Output of a DFT surrogate for real and hypothetical materials (not first-principles results).

ML-HSE06 with spin-orbit coupling where it matters, averaged at 300 K, over all directions run on PbHgZn5In8Se20 (I-4) finished: average hole effective mass (HSE06) = 0.89 m_0
ML-r²SCAN+U run on BiH6O12P3 (R-3c, #167) finished: effective mass (holes) = 2.95 m_0
ML-r2SCAN run on Mg8Ir7VF48 (magnesium iridium vanadium fluoride) (R-3, #148) finished: effective mass (holes) = 26.0 m_0
ML-r²SCAN+U run on Cu2LiMn4O8Zn (P-6m2, #187) finished: effective mass (holes) = 3.9 m_0
ML-r2SCAN run on Sc3O3(AsO4) (R3m) finished: effective mass (holes) = 3.3 m_0
ML-r²SCAN+rVV10 run on InAl6Sb7 (indium aluminum antimonide) (P-4, #81) finished: effective mass (holes) = 0.41 m_0
ML-r2SCAN run on LaTiVO6 (P4mm) finished: effective mass (holes) = 1.94 m_0
ML-r2SCAN run on CsCaH3 (Pm-3m) finished: effective mass (holes) = 1.19 m_0
ML-r²SCAN+U run on BiCrO3 (bismuth chromium oxide) (P21/c, #14) finished: effective mass (holes) = 2.85 m_0
ML-r²SCAN+rVV10 run on ClHILa (C2221, #20) finished: effective mass (holes) = 2.01 m_0
ML-r²SCAN+rVV10 run on CsLiThS3 (Cmcm) finished: effective mass (holes) = 2.20 m_0
ML-r2SCAN run on intermetallic ZrAuIn (F-43m, #216) finished: effective mass (holes) = 1.08 m_0
ML-r²SCAN+rVV10 run on RbTbSnCl6 (rubidium terbium tin chloride) (P312, #149) finished: effective mass (holes) = 11.0 m_0
ML-r²SCAN+rVV10 run on SrAc2Se4 (Pnma) finished: effective mass (holes) = 1.15 m_0
ML-r2SCAN run on BLa3S6 (Cmc21, #36) finished: effective mass (holes) = 1.35 m_0
ML-HSE06 with spin-orbit coupling where it matters, averaged at 300 K, over all directions run on B2O6SiSr (R-3, #148) finished: average hole effective mass (HSE06) = 3.15 m_0
ML-r²SCAN+rVV10, averaged at 300 K run on BiFO3Te (P21/m, #11) finished: average effective mass of holes = 2.57 m_0
ML-r2SCAN run on AuInS2 (gold indium sulfide) (P63/mmc, #194) finished: effective mass (holes) = 0.76 m_0
ML-r²SCAN+rVV10 run on Ag2Au4Cs2SSe3 (Cmce, #64) finished: effective mass (holes) = 0.83 m_0
ML-r2SCAN run on La2CuPtO6 (lanthanum copper platinum oxide) (P21/c, #14) finished: effective mass (holes) = 2.31 m_0
ML-r²SCAN+rVV10 run on BaYAgTe3 (barium yttrium silver telluride) (P21/m, #11) finished: effective mass (holes) = 0.57 m_0
ML-r2SCAN run on CuSSc3SrTe5 (C2/m, #12) finished: effective mass (holes) = 0.38 m_0
ML-r²SCAN+rVV10 run on Ag2GeSe2Te (Imm2, #44) finished: effective mass (holes) = 0.49 m_0
ML-r²SCAN+rVV10 run on C19H13ClN2O2 (P-1, #2) finished: effective mass (holes) = 8.5 m_0
ML-r2SCAN run on GeSi15S32 (I-4) finished: effective mass (holes) = 5.7 m_0
ML-r2SCAN run on Tl3GdI6 (thallium gadolinium iodide) (P21/c, #14) finished: effective mass (holes) = 1.16 m_0
ML-r2SCAN run on Fr5ReO6 (francium rhenium oxide) (C2/m, #12) finished: effective mass (holes) = 5.3 m_0
ML-r²SCAN+U run on CaGdCrHfO6 (Pc) finished: effective mass (holes) = 6.4 m_0
ML-r²SCAN+rVV10 run on K3Ga2P3 (P21/m) finished: effective mass (holes) = 1.13 m_0
ML-r²SCAN+rVV10 run on B16H20InO10 (I-4, #82) finished: effective mass (holes) = 13.3 m_0
ML-r²SCAN+rVV10 run on CsTlZnCl4 (P21/m) finished: effective mass (holes) = 1.79 m_0
ML-r2SCAN run on Tl2ScF5 (Cmcm) finished: effective mass (holes) = 1.71 m_0